* MgHg2BeS4 (Pc): ML-HSE06 estimated Eg^dir 2.4 eV
* ReGeF₈ (P42₁2, #90), substitutional Mo impurity at the Re site (MoRe): ML-DD-RSH-CAM (remark: further charges may be stable) (-/0) thermodynamic transition level below the conduction band edge 2.2 eV
* Ge2Gd2As4O13 (Pba2): ML-HSE06, of the electrons alone, at long wavelengths birefringence δ 0.04
* BaSm₂MnTe₅ (P4/mbm, #127): ML-r²SCAN phonon free energy Fph(100 K) 8 meV/atom
* In₂O(TbO₄) (P-1, #2): ML-r²SCAN 11 component of the elastic stiffness tensor in Voigt notation 237 GPa
* La₂Rh₄CuSb₃ (P-4m2, #115): ML-r²SCAN average imaginary part of the interband relative permittivity (800–2500 nm) 30
* YInCl6 (C2): ML-r²SCAN+rVV10 hole density-of-states effective mass 6 m0
* MnZrF₆ (manganese hexafluorozirconate) (P-1, #2): ML-r²SCAN+U+rVV10 magnetic polarization J 0.00 T